Cs2CoSe2 (Ibam, No. 72), (010) surface by ML-r2SCAN+rVV10 -> E_vac − E_VBM 2.60 eV
P-3m1 Mg3Sb2(10-11) on F-43m TiPtSn(100) by ML-r2SCAN+rVV10 (remark: this method failed a lab check) -> interfacial work of separation 1.53 J/m²
Ag15Te3Au5Se9 (P4/nmm, No. 129) by ML-r²SCAN -> room-temperature resistivity 84 μΩ·cm
Nd3BeCrS7 (P63, No. 173), P_Cr by ML-r2SCAN with HSE06 band edges (remark: further charges may be stable; 4f levels left out) -> charge-state transition level (0/-1) referenced to the VBM 1.86 eV
Mg4HgTe5 (I-4, No. 82), (210) surface by ML-r2SCAN+rVV10 -> γ_surf 0.45 J/m²
amorphous Dy0.7Ga0.3O0.91N0.39 on 4H-SiC by ML-r2SCAN with hybrid band edges (remark: a learned potential made the glass; this method failed a lab check; 4f levels left out) -> conduction-band offset (Dy0.7Ga0.3O0.91N0.39 minus 4H-SiC) -0.34 eV
a-SiO2/tantalum oxide/a-HfO2 heterostructure with an interlayer cation sheet density of 3.6×10¹⁴ cm⁻² by ML-r²SCAN (remark: a learned potential made the glass; this method failed a lab check; the HfO2 is largely crystalline) -> Vth shift -0.220 V
Sr(111) on SnO2-ended BaSnO3(001) (cubic perovskite structure) by ML-r2SCAN+rVV10 (remark: this method failed a lab check) -> interfacial work of separation 2.68 J/m²
non-crystalline As37Si17Sb12Se34 by ML-r²SCAN (remark: a learned potential made the glass) -> zero-frequency dielectric constant 12.0
BiScO3/NaTaO3, coherently strained to (001)-oriented SrSnO3 by an ML model of a dielectric-dependent hybrid + spin-orbit coupling (remark: this method failed a lab check) -> conduction-band offset (NaTaO3 minus BiScO3) -0.15 eV
BaBSi4O3N5 (Cmc21, No. 36) by ML-r²SCAN -> hole effective mass mp* 2.50 m₀
Ti alloyed with Mg (T = 800 K) by ML-r²SCAN -> GB segregation free energy -0.17 eV
Tb4HgS2 (R-3m, No. 166), (01-15) surface by ML-r²SCAN -> electron work function 3.05 eV
V3Sr on amorphous Al2O3 by ML-r²SCAN (remark: a learned potential made the glass; this method failed a lab check) -> effective work function (EWF) 3.27 eV
P21/m HfSe3(101) on P21 HfZrO4(10-2) [ferroelectric hafnia (210)] by ML-r2SCAN+rVV10 with HSE06 band edges -> valence-band offset (HfSe3 minus HfZrO4) 2.90 eV
Y2PtSb (Amm2, No. 38), (031) surface by ML-r²SCAN -> r2SCAN-calculated hydrogen adsorption energy ΔE_H -0.83 eV
BaMg4S5 (R3m, No. 160) by ML-HSE06+D3 -> ΔEf -1.67 eV atom⁻¹
PdCaIn6 (Pmm2, No. 25) by ML-r²SCAN -> bare plasma frequency ωpl 5.20 eV
FeMoO4 (iron(II) molybdate) (P-1, No. 2) by ML-r2SCAN, quasi-harmonic to first order -> mean linear thermal expansion coefficient at 300 K from r2SCAN 8.0 ppm/°C
Co5PtS8 (F-43m), (100) surface by ML-r²SCAN -> electron work function 5.39 eV
MoO2F2 (molybdenum difluoride dioxide) (P-1, No. 2), (1-10) surface by ML-r2SCAN+rVV10 -> E_vac − E_VBM 9.26 eV
non-crystalline 74.9HfO2-17Na2O-8.2SiO2 (mol%) by ML-r²SCAN (remark: a learned potential made the glass) -> zero-frequency dielectric constant 14.4
film of GaAs(100) on LiPd(0001) by ML-r2SCAN+rVV10 (remark: this method failed a lab check) -> interfacial work of separation 2.43 J/m²
Sr8Mg3ZnSb4As4 (P212121) by ML-r2SCAN+rVV10 (remark: without LO-TO splitting) -> maximum zone-center phonon frequency (no LO-TO splitting) 275 cm⁻¹
Gd3AlBr3 (Pm-3m, No. 221) by ML-r2SCAN+rVV10 -> incompressibility 47.9 GPa
C14H14I4O7 (P21, No. 4) by ML-r2SCAN+rVV10 -> predicted electronic band gap 2.88 eV
KBaLi5Y2Si2O11 (P21/c, No. 14) by ML-r²SCAN (remark: without LO-TO splitting) -> maximum zone-center phonon frequency (no LO-TO splitting) 952 cm⁻¹
AlVO4 (aluminium vanadate) (C2/m, No. 12), native vanadium interstitial by ML-HSE06 (remark: further charges may be stable) -> charge-state transition level (0/-1) referenced to the VBM 3.39 eV
Zr2Si15Pt7O48 (P42/mnm, No. 136) by ML-r2SCAN, quasi-harmonic to first order -> mean linear thermal expansion coefficient at 300 K from r2SCAN 3.2 ppm/°C
Al0.625Ga0.375As/In0.5Al0.5P on Ge(001) by ML-HSE06 + spin-orbit coupling (remark: this method failed a lab check) -> valence-band offset (Al0.625Ga0.375As minus In0.5Al0.5P) 0.44 eV
TiAuZnAl (Pmmm, No. 47) by ML-r²SCAN -> predicted electronic band gap 0.00 eV
GaAg8P7O30 (Pna21) by ML-r²SCAN -> incompressibility 65 GPa